Note: every value here is a machine-learned estimate of the named method's result; none was calculated or measured. Some random noise has been added.

For a Mn-on-Al substitution adjacent to a Zn-on-Al substitution in rhombohedral lanthanum aluminate, we find the ML-predicted HSE06 hybrid DFT Eb (positive = bound) for neutral defects to be 0.6 eV.
For B on Mo's site next to interstitial Al in 2H-MoS2 (P63/mmc), the complex binding energy for neutral pair from neutral constituents (positive = bound) at the ML-predicted HSE06 hybrid DFT level of theory is 3.0 eV.
In the case of substitutional carbon on the Si site located at the SiGe (001)/LuSi boundary (remark: an idealized interface), the segregation energy per dopant atom from ML-predicted r2SCAN meta-GGA is about -0.1 eV.
Modelling interstitial oxygen at the junction of a-AlO$_{1.29}$N$_{0.14}$ and Si (001) (remark: an idealized interface; a learned potential made the glass) with ML-predicted r2SCAN meta-GGA, one finds that the segregation energy per dopant atom is -1.5 eV.
Estimated relaxed film-substrate work of separation for the Cr (110)/Pb-ended PbTiO$_3$ (100) interface after the addition of a sheet density of 1.1e15 fluorine atoms per cm² (remark: this method failed a lab check: a work of adhesion's change between two substrates) (ML-predicted r2SCAN+rVV10): about 0.7 J/m^2.
ML-predicted r2SCAN+rVV10 | the In (101)/ZrC (001) interface after the addition of chlorine at 1.25 monolayer coverage (remark: this method has passed no lab check, and failed one on pairs that react) | relaxed adhesion energy (work per area to split the interface, minimized over which surface keeps the impurity) | 0.9 J/m^2
Checked the ML-predicted r2SCAN meta-GGA bulk-to-interface transfer energy (dopant energy at the best interface site minus that in the semiconductor) for an interface between GdSi (FeB type) and Ge (110) containing one tellurium atom in place of a host Ge atom (remark: an idealized interface) and got about -4.03 eV.
Here the complex binding energy (isolated defects minus complex) for neutral defects for Co_Zr-Sr_Zr in zircon (ZrSiO4) is given by ML-predicted HSE06 hybrid DFT as 0.5 eV.
